Values estimated by a neural network for real and hypothetical materials:

Crystal & Symmetry & Method & Cohesive energy with spin-orbit coupling [eV/atom] \\
\hline
rhodium arsenide Rh$_{3}$As$_{2}$ & Ibam, No. 72 & ML-DFT-r2SCAN & 4.79 \\
IrMo$_{13}$In$_{4}$Zn$_{5}$Ta$_{2}$ & Pm, No. 6 & ML-DFT-r2SCAN & 4.45 \\
TlNb2Te4 & Imm2 & ML-DFT-r2SCAN & 3.72 \\
In8Pt2Ca & C2/m & ML-DFT-r2SCAN & 3.15 \\